Surrogate-model predictions for possibly hypothetical materials (not simulated directly):

Calculations on Be2TiHfGe2 (P-3m1) with ML-r2SCAN yield a predicted band gap of 0.0 eV.

Calculations on a ZnSc6Te2(10-12) slab (P-62m) with ML-PBEsol yield a work function of 3.3 eV.

Calculations on a Ba3Si4Te(0 0 1) slab (Pnma) with an ML model of the study of adsorption in HSE06+D4 (starting from r2SCAN+rVV10's structures) yield an adsorption energy of O by HSE06+D4 of -0.3 eV.

With ML-r2SCAN+U, we obtain for TaTi6FeO16 (C2/m) (remark: without LO-TO splitting) a highest zone-center phonon frequency of 836 cm⁻¹.

With ML-r2SCAN+rVV10 with HSE06 band edges, we obtain for the Li2O (111)/Ca3BiN (100) heterointerface a valence offset (film less substrate) of -3.8 eV.

With ML-r2SCAN+rVV10, we obtain for ZrIn2I4Cl2 (C2/m) a mean electron effective mass of 1.2 electron masses.

Calculations on Cd2BaRb2Po2O9 (Pmmm) with ML-r2SCAN yield a mean lattice thermal conductivity with one isotope of each element at 300 K by the Boltzmann equation in r2SCAN of 1.7 W/(m K).

With ML-HSE06, we obtain for Mg_In in In2HgCu2S5 (Cm) (remark: further charges may be stable) a transition level above valence band (0/-1) of 0.1 eV.